Surrogate-model predictions for materials that may not exist (not first-principles results).

Sc2Gd2BaO7 [P4_2/mnm], Va_O by ML-r2SCAN with HSE06 band edges (remark: further charges may be stable) → transition level above valence band (+1/0) 4.05 eV
AlYF6 [Fm-3m], Va_Al by ML-DD-RSH-CAM (remark: further charges may be stable) → transition level above valence band (+1/0) 3.63 eV
silver(I) orthoborate [R-3c], Cl_O by ML-r2SCAN with HSE06 band edges (remark: further charges may be stable) → transition level above valence band (+1/0) 1.92 eV
AlZnNaN2 [P2/m], Va_N by ML-DFT-HSE06 (remark: further charges may be stable) → transition level above valence band (+1/0) 2.73 eV
diyttrium trisulfide [C2/m], Va_S by ML-r2SCAN with HSE06 band edges (remark: further charges may be stable) → transition level above valence band (+1/0) 2.39 eV
ordered Ba1.5Sr1.5Sn2As4 [C2/c], Se_As by ML-DFT-HSE06 (remark: further charges may be stable) → transition level above valence band (+1/0) 1.05 eV
Mg2Cu4Ge2TeAsS10 [Pmn21], Sb on Ge's site by ML-DFT-HSE06 (remark: further charges may be stable) → transition level above valence band (+1/0) 0.62 eV
ordered AgInSe1.5S0.5 [C2], F_Se by ML-DFT-HSE06 (remark: further charges may be stable) → transition level above valence band (+1/0) 1.15 eV
ScSiTe3 [P-31m], I_Te by ML-r2SCAN+rVV10 with HSE06 band edges (remark: further charges may be stable) → transition level above valence band (+1/0) 1.15 eV
Ca4LaO(BO3)3 [Cm], Cl on O's site by ML-r2SCAN with HSE06 band edges (remark: further charges may be stable) → transition level above valence band (+1/0) 5.02 eV
SrCaP2 [P-62m], Se on P's site by ML-DFT-HSE06 (remark: further charges may be stable) → transition level above valence band (+1/0) 0.21 eV
Be2SrN2 [I4/mcm], Dy_Sr by ML-r2SCAN with HSE06 band edges (remark: further charges may be stable; 4f levels left out) → transition level above valence band (+1/0) 2.95 eV
La2MgO6 [P42/mnm], interstitial La by ML-r2SCAN with HSE06 band edges (remark: further charges may be stable) → transition level above valence band (+1/0) 2.08 eV
Ca2MgAs2 [Cmc21], La on Ca's site by ML-r2SCAN+rVV10 with HSE06 band edges (remark: further charges may be stable) → transition level above valence band (+1/0) 1.85 eV
Li3LaSb2 [P-3m1], interstitial La by ML-r2SCAN with HSE06 band edges (remark: further charges may be stable) → transition level above valence band (+1/0) 0.21 eV
LaCaBaSbO6 [P-1], N_O by ML-DFT-HSE06 (remark: further charges may be stable) → transition level above valence band (+1/0) 1.51 eV
SnSc4Te5Se3 [I-42m], Va_Se by ML-r2SCAN with HSE06 band edges (remark: further charges may be stable) → transition level above valence band (+1/0) 0.42 eV
SnGe2O6 [C2], O vacancy by ML-DD-RSH-CAM (remark: further charges may be stable) → transition level above valence band (+1/0) 3.89 eV
Au2ZnF8 [P2_1/c], Al_Zn by ML-r2SCAN with HSE06 band edges (remark: further charges may be stable) → transition level above valence band (+1/0) 2.61 eV
Sr2Al2Hf2O9 [Pbcn], Hf on Al's site by ML-r2SCAN with HSE06 band edges (remark: further charges may be stable) → transition level above valence band (+1/0) 5.66 eV
MgZnSe2 [I-42d], Se on Zn's site by ML-DFT-HSE06 (remark: further charges may be stable) → transition level above valence band (+1/0) 0.75 eV
ordered Hf0.5Ti0.5O2 [P2/c], Nb_Ti by ML-DD-RSH-CAM (remark: further charges may be stable) → transition level above valence band (+1/0) 4.27 eV
strontium molybdate(VI) [P2_1/c], Cl_O by ML-r2SCAN with HSE06 band edges (remark: further charges may be stable) → transition level above valence band (+1/0) 3.98 eV
Ga7Al7Li14S29 [P4/mbm], Al_i by ML-DFT-HSE06 (remark: further charges may be stable) → transition level above valence band (+1/0) 2.85 eV
Nb3TiO6 [R-3], Bi_O by ML-DFT-HSE06 (remark: further charges may be stable) → transition level above valence band (+1/0) 0.55 eV
Y2O4 [C2/m], F_O by ML-r2SCAN with HSE06 band edges (remark: further charges may be stable) → transition level above valence band (+1/0) 1.80 eV
KBH4 [P42/nmc], Ba on K's site by ML-DFT-HSE06 (remark: further charges may be stable) → transition level above valence band (+1/0) 6.42 eV
cadmium zirconate [I-4], O_i by ML-DFT-HSE06 (remark: further charges may be stable) → transition level above valence band (+1/0) 0.94 eV
In2YN3 [Cmc2_1], C_N by ML-r2SCAN+rVV10 with HSE06 band edges (remark: further charges may be stable) → transition level above valence band (+1/0) 0.57 eV
Ba4BiFeO8 [Cmmm], O vacancy by ML-DD-RSH-CAM (remark: further charges may be stable) → transition level above valence band (+1/0) 2.14 eV
Nd2SrO4 [Cmcm], Ti_Nd by ML-r2SCAN with HSE06 band edges (remark: further charges may be stable; 4f levels left out) → transition level above valence band (+1/0) 3.61 eV
strontium tantalum oxynitride [C222_1], La_Sr by ML-DFT-HSE06 (remark: further charges may be stable) → transition level above valence band (+1/0) 2.31 eV